Surrogate-model predictions

I4/mmm TaNi2(110) on Pmn21 Ag3PSe4(010); estimated r2SCAN+rVV10 (remark: this method failed a lab check: work of separation); interfacial work of separation: 2.04 J m⁻²
zirconium silicon sulfide (001) (P4/nmm) grown on dititanium nitride (111) (P4₂/mnm); estimated r2SCAN+rVV10; interfacial work of separation: 2.27 J m⁻²
cadmium chloride (0001) (R-3m) grown on RbDyO₂(10-14) (R-3m); estimated r2SCAN+rVV10; interfacial work of separation: 0.35 J m⁻²
polar orthorhombic hafnia-structured zirconia(100)–osmium(0001) interface; estimated r2SCAN+rVV10 (remark: this method failed a lab check: a work of adhesion's change between two substrates); interfacial work of separation: 1.82 J m⁻²
VIr₃(110) (Pm-3m) grown on Ba₃SnO(110) (Pm-3m); estimated r2SCAN+rVV10; interfacial work of separation: 2.08 J m⁻²
Cmcm TiSi2(021) on R3m InSe(0001); estimated r2SCAN+rVV10 (remark: this method failed a lab check: work of separation); interfacial work of separation: 0.27 J m⁻²
sodium(110) (Im-3m) grown on nickel(II) sulfide (02-21) (R3m); estimated r2SCAN+rVV10; interfacial work of separation: 1.77 J m⁻²
Ti-ended Ti₂AlC(0001)–Cu₃Au(111) interface; estimated r2SCAN+rVV10 (remark: this method has passed no lab check, and failed one on pairs that react); interfacial work of separation: 4.12 J m⁻²